Estimates from a network trained on simulations for possibly hypothetical materials (not first-principles results).

ML-DFT (r2SCAN) run on Pt [Fm-3m], dilute Fe solute finished: solution enthalpy referenced to the pure solute element = -1.36 eV